Estimated by a model fitted to DFT

TiO2 (space group I41/amd), interstitial Si diffusion, anatase, charge 0 / estimated r2SCAN / migration barrier: 1.27 eV
rhombohedral LaAlO3, +3 state of diffusing Co interstitials / ML-predicted r2SCAN / kinetic barrier to long-range diffusion: 2.51 eV
CdTe (space group F-43m), Sn migration by the vacancy mechanism, zinc-blende, on Cd's site, paired with a vacancy of Cd, charge -2 / surrogate r2SCAN / long-range migration barrier: 1.37 eV
zinc-blende BAs, Ti_B bound to a nearest-neighbour B vacancy [+1] / surrogate r2SCAN / rate-limiting migration barrier: 4.05 eV
monoclinic HfO2, Ru_i in the +1 charge state / ML-predicted r2SCAN / diffusion barrier: 3.1 eV
YF3, Sb_i, q = +3, orthorhombic / ML-predicted r2SCAN / migration barrier: 1.64 eV
GaP, +2 state of O_P bound to a nearest-neighbour P vacancy, zinc-blende / ML-predicted HSE06 / migration barrier: 2.77 eV
WSe2, As_int in the -1 charge state, bulk 2H / ML-r2SCAN / diffusion barrier: 1.1 eV
Ge (space group Fd-3m), interstitial Ru diffusion, diamond-cubic, charge +2 / ML-estimated r2SCAN / diffusion barrier: 0.89 eV
ZnTe (space group F-43m), Co migration by the interstitial mechanism, zinc-blende, charge -1 / surrogate r2SCAN / activation energy for migration: 0.58 eV
InP (space group F-43m), vanadium migration by the interstitial mechanism, zinc-blende, charge +1 / surrogate r²SCAN / migration barrier: 1.02 eV
InGaZnO4 (space group P2/m), interstitial Co atom carrying total charge +3, ordered crystalline / ML-predicted r2SCAN / migration barrier: 1.37 eV